Approximate values from a learned model for real and hypothetical materials.

[ML-HSE06+SOC] Cd0.0625Mg0.9375Se0.6875Te0.3125/Ga0.875In0.125As heterojunction grown on InP(001) (remark: this method failed a lab check): valence band offset of Cd0.0625Mg0.9375Se0.6875Te0.3125 with respect to In0.125Ga0.875As = -1.08 eV
[ML-r²SCAN] Ru3PbPd2Sn3 [P-6]: bulk modulus = 149 GPa
[ML-r2SCAN+rVV10 with HSE06 band edges] α-cristobalite-type silica(111) with a copper(001) overlayer: n-type barrier height = 4.51 eV
[an ML model of the study of adsorption in HSE06 (starting from r2SCAN's structures)] Hf3Sn2N2 [P-3m1], (0001) surface: HSE06 adsorption energy of F = -0.01 eV
[ML-r²SCAN] LiSbSe [No. 62], neutral V_Se, in the selenium-rich limit: formation enthalpy = 1.90 eV
[ML-r2SCAN+rVV10] AlSbTeSe glass (atomic ratio Al:Sb:Te:Se = 29:25:12:34) (remark: a learned potential made the glass): E-modulus = 34.4 GPa
[ML-r2SCAN with HSE06 band edges] LiCuO [No. 139], Cl_O (remark: further charges may be stable): (0/+1) donor level above the valence band = 1.11 eV
[ML-r²SCAN] FeNiP [No. 216]: average linear thermal expansivity at T = 300 K = 10.7 ppm/°C
[ML-r²SCAN] Rb2Ca2TeO6 [C2/m]: CBM effective mass = 0.54 m_0
[ML-r2SCAN+rVV10 with HSE06 band edges] Pnnm CaBr2(010) on P-4m2 CdZnTe2(100) [zincblende (110)]: valence band offset of CaBr2 with respect to CdZnTe2 = -2.24 eV
[ML-r²SCAN] Sr2Bi2Te5 [No. 164]: ε_elec from r2SCAN = 11.8
[ML-r²SCAN] (1 1 0) NaScSe2O6 surface [No. 15]: ionization potential = 6.81 eV
[ML-HSE06+SOC] In0.1875Al0.6875Ga0.125As0.75Sb0.25/Ga0.4375In0.5625As heterojunction grown on InP(001) (remark: this method failed a lab check): valence band offset of In0.1875Al0.6875Ga0.125As0.75Sb0.25 with respect to In0.5625Ga0.4375As = -0.07 eV
[ML-r²SCAN] (2-1-13) YTaGeO6 surface [No. 146]: specific surface energy = 1.18 J/m2
[ML-r²SCAN] La4NiAu [No. 11]: ħω_p = 2.30 eV
[ML-r2SCAN+U] Sn2NiO6 [No. 136] (remark: without LO-TO splitting): top zone-centre optical mode = 764 cm^-1
[ML-r²SCAN] MgSrSi2O6 [No. 15]: estimated band gap = 5.60 eV
[ML-r2SCAN+rVV10] Si27.5B3.9Ca3.9O64.7 glass (remark: a learned potential made the glass): E-modulus = 60 GPa
[ML-HSE] KLiBeH4 [P63]: estimated band gap = 6.00 eV
[ML-HSE] BiAlF6 [No. 148]: estimated band gap = 6.90 eV
[ML-r²SCAN] CaZr2O5 [No. 2], one calcium and one zirconium atom with their lattice sites swapped, charge: 0: ΔE for site exchange of a nearby atom pair = 1.23 eV
[ML-r2SCAN+rVV10, quasi-harmonic to first order] CsSr4YAs4 [No. 14]: r2SCAN-calculated average linear thermal expansivity at T = 300 K = 12.3 ppm/°C
[ML-r²SCAN] amorphous SiO2/HfO2 stack with an oxide layer whose cations are 75% promethium and 25% molybdenum (remark: a learned potential made the glass; this method failed a lab check; the HfO2 is largely crystalline): change in threshold voltage = -0.423 V
[ML-r2SCAN with HSE06's shift] Si–Al–La–O–N glass (18.3 at.% Si, 16.4 at.% Al, 3.4 at.% La, 53.3 at.% O and 8.7 at.% N) (remark: a learned potential made the glass; this method failed a lab check): estimated Tauc band gap = 5.81 eV